Rough figures, taken from calculations and perturbed at random.

Turning to a defect pair of a native O interstitial and a Hf-on-Ga substitution in beta-Ga2O3 (C2/m, No. 12), the approximate PBE0 transition level ε(2+/+) measured from the VBM amounts to about 1.04 eV.
The association energy (neutral defects, energy cost of separating the pair) that approximate hybrid DFT (HSE06) assigns to Sn on Si's site next to interstitial Cu in diamond cubic Si (Fd-3m) is about -0.34 eV.
For a defect pair of a Zn-on-Ga substitution and a Zn-on-Ga substitution in zinc-blende GaAs (F-43m, No. 216), the approximate hybrid DFT (HSE06) transition level ε(−/2−) measured down from the CBM is 0.59 eV.
Based on approximate DFT (r2SCAN), the intergranular segregation free energy for the Ru(Ca) alloy at 600 K is estimated at about -0.77 eV.
Estimated E_seg relative to the bulk for arsenic replacing silicon at site 1 (surrounded by 1 Ti and 4 Si) in atomic plane 2 of sample 7 of an amorphous Ti0.50Si0.50 contact on silicon (approximate HSE06 + SOC): about -0.51 eV.
